I4mm BaSrTi<sub>2</sub>O<sub>6</sub>(100) [perovskite (110)] on top of R-3m RbNdS<sub>2</sub>(0001); ML-r2SCAN+rVV10 (remark: this method failed a lab check); work of separation: 0.29 J/m²